Machine-learning estimates, not calculations

At the estimated HSE06 level, Te on C's site next to a vacancy of C in 4H-SiC (P63mc) shows a binding energy for E_F pinned at the conduction band's bottom of 2.57 eV.
According to ML-predicted HSE06, an extra, interstitial Be atom next to a Na_i interstitial in zinc-blende GaP has a fixed-charge binding energy for Be_i(0) + Na_i(+1) → Be_i–Na_i(+1) of 0.33 eV.
According to ML-estimated HSE06, the As_Ga-V_Ga pair in wurtzite GaN has a fixed-charge binding energy for As_Ga(+2) + v_Ga(-3) → As_Ga–v_Ga(-1) of 3.08 eV.
At the ML-predicted HSE06 level, F on O's site next to La on Sc's site in cubic Sc2O3 (Ia-3) shows a E_B (neutral) of 0.29 eV.
At the ML-predicted HSE06 level, the nearest-neighbour pair of the Be-on-Al substitution and an interstitial Li atom in wurtzite AlN shows a neutral-state association energy of 5.78 eV.
At the estimated HSE06 level, substitutional N on the O site paired with W at a site normally held by Zr at nearest-neighbour distance in monoclinic ZrO2 (P21/c) shows a complex binding energy, N_O(-1) + W_Zr(+2) → N_O–W_Zr(+1) of 1.28 eV.
At the surrogate HSE06 level, the first-neighbour pair formed by Hf substituting for Al and a single Fe atom replacing Al in alpha-Al2O3 shows a binding energy of the complex formed via Fe_Al(-1) + Hf_Al(0) → Fe_Al–Hf_Al(-1) of 1.17 eV.
According to ML-HSE06, Mo in place of one Hf atom next to substitutional Y on the Hf sublattice in monoclinic HfO2 (P21/c) has a neutral-state association energy of 3.08 eV.
According to surrogate HSE06, the nearest-neighbour pair of the Be_Zn substitutional defect and N on the O sublattice in wurtzite ZnO (P63mc) has an association energy for Be_Zn(0) + N_O(-1) → Be_Zn–N_O(-1) of -0.04 eV.
At the surrogate HSE06 level, interstitial C next to interstitial Fe in diamond cubic Si (Fd-3m) shows a binding energy (positive if they attract) (C_i(-1) + Fe_i(0) → C_i–Fe_i(-1)) of 1.47 eV.
At the ML-HSE06 level, Hf on the Si site paired with a vacant N site in beta-Si3N4 shows a binding energy of the pair in charge state -3 of 2.28 eV.
At the estimated HSE06 level, the Zr_La substitutional defect adjacent to the Na_i defect in hexagonal La2O3 shows an equilibrium binding energy at mid-gap of 0.28 eV.